Ga₀.₇₅In₀.₂₅P–In₀.₁₂₅Ga₀.₈₇₅P₀.₈₁₂₅Sb₀.₁₈₇₅ heterointerface on a (001) AlP substrate by ML-HSE06+SOC (remark: this method failed a lab check) -> electron barrier from the first layer into the second -0.1 eV
Ga₀.₁₈₇₅Al₀.₈₁₂₅N–Al₀.₈₁₂₅In₀.₁₈₇₅N heterointerface on a (0001) AlN substrate by ML-HSE06+SOC (remark: this method failed a lab check) -> electron barrier from the first layer into the second -0.9 eV
Ge–Ga₀.₇₅Al₀.₂₅As heterointerface on a (001) AlAs substrate by ML-HSE06+SOC (remark: this method failed a lab check) -> electron barrier from the first layer into the second 0.2 eV
GaSb₀.₄₃₇₅As₀.₅₆₂₅–Mg₀.₃₁₂₅Cd₀.₆₈₇₅Se heterointerface on a (001) AlAs substrate by ML-HSE06+SOC (remark: this method failed a lab check) -> electron barrier from the first layer into the second -0.4 eV
In0.1875Al0.125Ga0.6875As/Cd0.375Mg0.625S0.4375Se0.5625 on GaAs(001) by ML-HSE06+SOC (remark: this method failed a lab check) -> electron barrier from the first layer into the second 0.0 eV
CdS₀.₃₇₅Se₀.₅₆₂₅Te₀.₀₆₂₅–Al₀.₁₈₇₅In₀.₈₁₂₅P heterointerface on a (001) InP substrate by ML-HSE06+SOC (remark: this method failed a lab check) -> electron barrier from the first layer into the second 0.6 eV
GaSb–In₀.₆₂₅Al₀.₂₅Ga₀.₁₂₅As₀.₇₅Sb₀.₂₅ heterointerface on a (001) InAs substrate by ML-HSE06+SOC (remark: this method failed a lab check) -> electron barrier from the first layer into the second -0.5 eV
InSb–Al₀.₇₅Ga₀.₂₅As₀.₆₈₇₅P₀.₃₁₂₅ heterointerface on a (110) AlP substrate by ML-HSE06+SOC (remark: this method failed a lab check) -> electron barrier from the first layer into the second 0.7 eV
Ge₀.₈₇₅Si₀.₁₂₅–GaSb₀.₅P₀.₅ heterointerface on a (001) Ge substrate by ML-HSE06+SOC (remark: this method failed a lab check) -> electron barrier from the first layer into the second 0.3 eV
Al0.375Ga0.625As0.875P0.125/In0.5Al0.5P on Al0.8125Ga0.1875Sb(001) by ML-HSE06+SOC (remark: this method failed a lab check) -> electron barrier from the first layer into the second 0.2 eV
Ga₀.₅₆₂₅Al₀.₄₃₇₅Sb–Cd₀.₅Zn₀.₅Se heterointerface on a (001) InP substrate by ML-HSE06+SOC (remark: this method failed a lab check) -> electron barrier from the first layer into the second -0.8 eV
Ga₀.₄₃₇₅In₀.₅₆₂₅P–GaP₀.₁₈₇₅As₀.₈₁₂₅ heterointerface on a (001) GaAs substrate by ML-HSE06+SOC (remark: this method failed a lab check) -> electron barrier from the first layer into the second 0.0 eV
GaN–Mg₀.₁₈₇₅Cd₀.₁₈₇₅Zn₀.₆₂₅O heterointerface on a (0001) ZnO substrate by ML-HSE06+SOC (remark: this method failed a lab check) -> electron barrier from the first layer into the second -0.5 eV
In₀.₇₅Al₀.₁₈₇₅Ga₀.₀₆₂₅As–MgS heterointerface on a (001) GaSb substrate by ML-HSE06+SOC (remark: this method failed a lab check) -> electron barrier from the first layer into the second 1.1 eV
Al₀.₀₆₂₅Ga₀.₉₃₇₅As₀.₅Sb₀.₅–AlSb₀.₅₆₂₅As₀.₄₃₇₅ heterointerface on a (001) In₀.₁₂₅Al₀.₈₇₅As substrate by ML-HSE06+SOC (remark: this method failed a lab check) -> electron barrier from the first layer into the second -0.1 eV
In₀.₁₈₇₅Al₀.₂₅Ga₀.₅₆₂₅N–GaN heterointerface on a (101̄0) Al₀.₃₇₅Ga₀.₆₂₅N substrate by ML-HSE06+SOC (remark: this method failed a lab check) -> electron barrier from the first layer into the second 0.2 eV